Approximate values: calculated results with some random noise added.

Approximate HSE06 | substitutional oxygen paired with substitutional beryllium in carbon (C) (#227) | binding energy (positive if they attract) (Be_C(-1) + O_C(+1) → Be_C–O_C(0)) | 5.5 eV
What does approximate r2SCAN give for the segregation energy per defect of a Σ = 7 (111) twist boundary in copper containing a monovacancy at its most spacious site? -0.4 eV.
At the approximate r2SCAN with HSE06 band edges level, the electron barrier for GaSb (110) contacted by RhPb (remark: this method failed its lab check) is about 0.9 eV.
The migration barrier (within the (0 0 1) plane) obtained with approximate r2SCAN for migration of the Ru<sub>Ta</sub>–V<sub>Ta</sub> pair in tantalum nitride (TaN) (#187, WC-type) (remark: 2 of the search's elastic bands or relaxations gave no result, which could hide a lower path) is 3.93 eV.
Note on B in a void of the film (site 3, with 3 Ti, 4 Ge and 1 Si as neighbours) at a contact of amorphous Ti0.50(Si,Ge)0.50 on Si0.5Ge0.5, sample 16: shift of the electron barrier with approximate r2SCAN (VASP, relaxed) is about -0.1 eV.
According to approximate r2SCAN, the segregation energy (from the interior of Ge) for Se replacing Ge or Si at the interface between Ge and the Si(111) substrate (1.95 x 10^14 cm^-2) equals -0.27 eV.
For the transition level below conduction band (-1/-2) of La on Ca's site next to a vacancy of Ca in CaF2 (Fm-3m) (remark: at or just beyond a band edge in HSE06), approximate PBE0 yields 0.46 eV.
Going by approximate r2SCAN, the migration barrier (in all three dimensions) for zirconium diffusing interstitially in germanium (Ge) (#227, diamond-cubic, q=+2, unpaired electrons: 2) should be about 1.73 eV.
